Rough figures, taken from calculations and perturbed at random

| Compound | Space group | Case | Theory | Result |
|---|---|---|---|---|
| β-Ga2O3 | C2/m | Fe on Ga's site next to Zr on Ga's site | approximate HSE06 | depth of the +1/0 level below the CBM 1.5 eV |
| zinc-blende ZnS | - | nearest-neighbour pair of Cl substituting for S and Cl occupying one S site | approximate HSE06 | binding energy of the pair in charge state +2 -0.49 eV |